Predictions of a model fitted to DFT for materials that may not exist (not simulated directly).

Co3(YO3)2 in Pnnm, (001) surface, from the bulk band edges / ML-r²SCAN+U / VBM depth below vacuum: 5.04 eV